Neural-network predictions for known or invented materials:

Formula & Space group & Method & Mean electron effective mass [electron masses] \\
\hline
CuPtO$_2$ & C2/m & ML-r²SCAN & 1.55 \\
Na$_7$V$_6$Ga$_3$PbO$_{25}$ & P3 & ML-r²SCAN & 4.4 \\
Mn$_3$OF$_6$ & P1 & ML-r2SCAN+U & 3.9 \\
Ti$_4$Mn$_2$P$_6$O$_{25}$ & P4mm & ML-r2SCAN+U & 14.2 \\
AgNa2CuBr4 & Cmcm & ML-r2SCAN+rVV10 & 0.34 \\
Te$_2$SBr & C2/c & ML-r2SCAN+rVV10 & 0.39 \\
Sr2ZrSnO6 & Fm-3m & ML-r²SCAN & 0.43 \\
Cs$_2$AuH$_4$ & P4$_2$/m & ML-r²SCAN & 0.92 \\
AgVMoTeO8 & P-1 & ML-r²SCAN & 4.2 \\
Cs$_6$Pt$_3$I$_4$Cl$_8$ & P4/nbm & ML-r2SCAN+rVV10 & 0.98 \\
C16H13NO3S2 & P21 & ML-r2SCAN+rVV10 & 8.0 \\
C$_{16}$H$_{12}$O$_3$ & P2$_1$ & ML-r2SCAN+rVV10 & 7.6 \\